# Properties predicted by machine learning for known or invented materials

crystal & space group & system & method & result \\
\hline
tetragonal Ru$_4$Te$_2$U & P4$_2$/mnm, tetragonal & - & ML-r²SCAN & enthalpy of formation -0.20 eV/atom \\
trigonal Br$_6$NaSrY & P$\bar{3}$1c, trigonal & - & ML-HSE & predicted band gap 5.54 eV \\
monoclinic AuGe$_4$Rh$_3$ & P2$_1$/m, monoclinic & (100) surface plane & ML-r²SCAN & WF 4.75 eV \\
Li2TiAs2 & P-3m1 & - & ML-HSE & predicted band gap 0.00 eV \\